Estimates for ideal, clean interfaces

Q: What does surrogate r2SCAN+rVV10 give for HfMo₂(100) on a BaF₂(111) substrate (remark: this method failed a lab check: work of separation)?
A: The work of interfacial separation is 1.1 J m-2.

Q: What does surrogate r2SCAN+rVV10 give for Fm-3m Cs2SnCl6(100) on Fm-3m PbSe(111)?
A: The work of interfacial separation is 0.3 J m-2.